Machine-learning estimates, not calculations

P42/mnm RuO2(100) on P63/mmc PtSn(10-11); estimated r²SCAN+rVV10; ideal work of separation (W_sep) 1.55 J/m2
hexagonal ZrNi3(0001)/tetragonal BaTe3(100); estimated r²SCAN+rVV10 (remark: this method failed a lab check: work of separation); ideal work of separation (W_sep) 2.24 J/m2
P63/mmc LiO(0001) on I-42d MgGeAs2(100); estimated r²SCAN+rVV10; ideal work of separation (W_sep) 1.1 J/m2
Ir(111) on RhSi(001) (FeSi structure); estimated r²SCAN+rVV10 (remark: this method has passed no lab check, and failed one on pairs that react); separation work 3.67 J/m2
orthorhombic W2C(101)/fcc Cu(110); estimated r²SCAN+rVV10; ideal work of separation (W_sep) 4.08 J/m2
Ni(111) coating on InTaO4(010) (wolframite type); estimated r²SCAN+rVV10 (remark: this method failed a lab check: a work of adhesion's change between two substrates); separation work 1.75 J/m2
Fm-3m HoS(100) on Fm-3m K2S(111); estimated r²SCAN+rVV10 (remark: this method failed a lab check: work of separation); ideal work of separation (W_sep) 0.34 J/m2
Mg(0001) coating on ZrN(001) (rock salt type); estimated r²SCAN+rVV10 (remark: this method has passed no lab check, and failed one on pairs that react); separation work 1.29 J/m2
orthorhombic Ba2ZnAs2(010)/orthorhombic Ca3SiO(001); estimated r²SCAN+rVV10; ideal work of separation (W_sep) 0.8 J/m2
tetragonal CuInS2(110)/α-SrTa2O6(100); estimated r²SCAN+rVV10; ideal work of separation (W_sep) 0.97 J/m2
fcc Au(110)/cation-ordered rock-salt Li3NbO4(100); estimated r²SCAN+rVV10 (remark: this method failed a lab check: work of separation); ideal work of separation (W_sep) 0.63 J/m2
Pm-3n Mo3Ge(100) on Pm-3n Mo3Ga(100); estimated r²SCAN+rVV10; ideal work of separation (W_sep) 5.3 J/m2
orthorhombic RuB2(110)/hexagonal NbN(10-12); estimated r²SCAN+rVV10; ideal work of separation (W_sep) 4.27 J/m2
D03 LaMg3(111)/trigonal SrMg2Sb2(0001); estimated r²SCAN+rVV10 (remark: this method failed a lab check: work of separation); ideal work of separation (W_sep) 1.24 J/m2
W(110) coating on ZrSi(210) (FeB type); estimated r²SCAN+rVV10 (remark: this method has passed no lab check, and failed one on pairs that react); separation work 4.05 J/m2
Pm-3m TbMg(100) on Pna21 ZnGeN2(010); estimated r²SCAN+rVV10 (remark: this method failed a lab check: work of separation); ideal work of separation (W_sep) 3.69 J/m2
I-42d AgInSe2(110) on Fm-3m Cs2PbCl6(110); estimated r²SCAN+rVV10; ideal work of separation (W_sep) 0.23 J/m2
α-Al(111)/monoclinic Pt3Si(110); estimated r²SCAN+rVV10; ideal work of separation (W_sep) 3.72 J/m2
orthorhombic ScGe2(021)/bcc Mo(110); estimated r²SCAN+rVV10; ideal work of separation (W_sep) 3.49 J/m2
Fm-3m Co2FeSi(110) on P4/mmm FePd(001); estimated r²SCAN+rVV10; ideal work of separation (W_sep) 4.32 J/m2
Fm-3m Ca(100) on I-42d MgGeP2(001); estimated r²SCAN+rVV10 (remark: this method failed a lab check: work of separation); ideal work of separation (W_sep) 3.3 J/m2
cubic LaPb3(111)/hexagonal NbSe2(0001); estimated r²SCAN+rVV10; ideal work of separation (W_sep) 1.01 J/m2
trigonal MgBe2N2(10-11)/InSe(0001) (P-6m2); estimated r²SCAN+rVV10; ideal work of separation (W_sep) 0.33 J/m2
hexagonal WC(10-10)/rhombohedral Sb2Te3(0001); estimated r²SCAN+rVV10 (remark: this method failed a lab check: work of separation); ideal work of separation (W_sep) 0.58 J/m2